Machine-learning estimates, not calculations

tetragonal Zr2Ni (110) on rhombohedral ZnTiO3 (0001) was studied in ML-r2SCAN+rVV10 (remark: this method failed a lab check: work of separation), where its ideal work of separation equals 3.9 J/m^2.

Within ML-r2SCAN+rVV10, Cmcm ZrSi2(021) on I41md TaP(001) is found to have an ideal work of separation of 3.93 J/m^2.

cubic LiCl (100) on cubic Cu3NbS4 (100) was studied in ML-r2SCAN+rVV10, where its ideal work of separation equals 0.45 J/m^2.

Within ML-r2SCAN+rVV10, F-43m GaAs(110) on Cmme Pb2OClF(010) is found to have an ideal work of separation of 0.55 J/m^2.

Within ML-r2SCAN+rVV10, Li(110) on Li2O(110) (antifluorite structure) (remark: this method failed a lab check: a work of adhesion's change between two substrates) is found to have an ideal work of separation of 0.89 J/m^2.

Within ML-r2SCAN+rVV10, hexagonal Sc5Si3 (10-10) on monoclinic NbSe3 (001) is found to have an ideal work of separation of 2.51 J/m^2.

Within ML-r2SCAN+rVV10, hexagonal Hf (10-10) on tetragonal PdHg (101) is found to have an ideal work of separation of 3.59 J/m^2.

tetragonal AgIn5Se8 (001) on orthorhombic PdSe2 (001) was studied in ML-r2SCAN+rVV10, where its ideal work of separation equals 0.39 J/m^2.